Approximate values: calculated results with some random noise added.

This section concerns interstitial F next to interstitial H in monoclinic HfO2 (P21/c) (remark: F_i–H_i can rearrange into a lower defect; F_i can rearrange into a lower defect), whose binding energy for F<sub>i</sub><sup>-1</sup> + H<sub>i</sub><sup>-1</sup> -> (F<sub>i</sub>–H<sub>i</sub>)<sup>-2</sup> (isolated defects minus complex) in approximate DFT-HSE06 is -0.3 eV.
At the approximate DFT-r2SCAN level, the ΔE<sub>seg</sub> (deepest site) for a solid solution of magnesium in tungsten at a temperature of 900 K is about -0.98 eV.
Q: What is the approximate r²SCAN (VASP, relaxed) electron Schottky barrier shift Δφ<sub>Bn</sub> for P substituting for Si in atomic layer 1 of the interface between amorphous Ti<sub>0.50</sub>(Si,Ge)0.50 and Si<sub>0.5</sub>Ge<sub>0.5</sub> (site 1, coordinated by 2 Ti and 3 Si, sample 16)? A: about -0.19 eV.
For the V<sub>N</sub>–Fe<sub>Ga</sub> pair in wurtzite gallium(III) nitride (P6<sub>3</sub>mc, hexagonal), we find the approximate DFT-HSE06 binding energy for Fermi level at the conduction band minimum (isolated defects minus complex) to be about 1.79 eV.
If approximate DFT-r2SCAN is used for H as an interstitial at the interface of Si0.75Ge0.25 on Si(110) (1.19×10¹⁴ per cm²) (remark: the alloy is an ordered stand-in), the resulting E<sub>seg</sub> (relative to bulk Si<sub>0.75</sub>Ge<sub>0.25</sub>) is about -0.04 eV.
The approximate HSE06 + SOC number for the conduction-band edge of the second layer above that of the first layer of the interface of InAs<sub>0.625</sub>Sb<sub>0.375</sub> with InP<sub>0.375</sub>Sb<sub>0.625</sub> on a (001) InAs<sub>0.625</sub>Sb<sub>0.375</sub> substrate (remark: a layer has next to no gap) is about 0.25 eV.
At the approximate HSE06 (VASP, unrelaxed, k points: 2) level, the electron Schottky barrier shift Δφ<sub>Bn</sub> for substitutional B on Ge site 3 (5 Ti, 1 Ge and 1 Si neighbors) in the amorphous Ti<sub>0.50</sub>(Si,Ge)0.50 contact film on Si<sub>0.5</sub>Ge<sub>0.5</sub> (sample 13) is 0.1 eV.
For the 2D heterostructure ZrSe<sub>2</sub>/WSTe (remark: unreliable, as it has next to no gap), the approximate r²SCAN+rVV10 with HSE06 band edges conduction-band edge of the top layer above that of the bottom layer is about -1.27 eV.
Checked the approximate DFT-HSE06 migration barrier along [0 1 0] for interstitial bromine diffusion in β-gallia (singly positive) and got about 0.24 eV.
In the case of the F<sub>O</sub>–Cl<sub>O</sub> pair in monoclinic gallia, the binding energy for Cl<sub>O</sub><sup>+1</sup> + F<sub>O</sub><sup>+1</sup> -> (Cl<sub>O</sub>–F<sub>O</sub>)<sup>+2</sup> (isolated defects minus complex) from approximate DFT-r2SCAN is about 0.08 eV.
For interstitial iron diffusion in bulk 2H-tungsten disulphide (singly positive, unpaired electrons: 3), the E<sub>m</sub> in the (0 0 1) plane at the approximate DFT-HSE06 level of theory is 0.18 eV.
As for the F<sub>i</sub>–Al<sub>Si</sub> pair in α-quartz silicon dioxide (P3<sub>2</sub>21, trigonal) (remark: Al_Si–F_i(0) can rearrange into a lower defect; Al_Si–F_i can rearrange into a lower defect), the E(0/−1) - E<sub>VBM</sub> with approximate DFT-HSE06 comes out at 2.34 eV.
The approximate DFT-r2SCAN value of the segregation energy per point defect for a Σ19(116) grain boundary in Mo (structure 2) with S at interstitial site 2 is about -3.00 eV.
Modelling Be on Ga's site next to F on O's site in β-Ga2O3 (C2/m) with approximate DFT-HSE06, one finds that the binding energy for neutral pair from neutral constituents (isolated defects minus complex) is 3.70 eV.
Density functional theory with approximate r²SCAN (VASP, on a learned potential's structure, cutoff ev: 450, mesh ang: 32, semicore: True) puts the segregation energy per point defect for a (20-21) grain boundary in Ru with O in hole 2 at about -0.86 eV.
Applied to the Zn<sub>Al</sub>–C<sub>Al</sub> pair in alpha-aluminium oxide, approximate DFT-r2SCAN gives the E(+3/+2) - E<sub>VBM</sub> as about -0.06 eV.
